Learned estimates of DFT results for known or invented materials

Sn7H16N6O3 (P-1, triclinic)
functional: ML-r²SCAN+rVV10 shifted to the HSE06 gap
direct absorption coefficient at 589 nm: 0 per μm

C2H6N4O4PRb (Fdd2, orthorhombic)
functional: ML-DFT (r2SCAN)
predicted volumetric deformation potential of the energy gap: 0.0 eV

K6Sb3As2F25 (R-3, rhombohedral)
functional: ML-DFT (r2SCAN)
m*_DOS,h: 20 m0

BaFe2Sb2O7 (R32)
functional: ML-DFT (r2SCAN)
highest longitudinal piezoelectric coefficient g: 45 mV m/N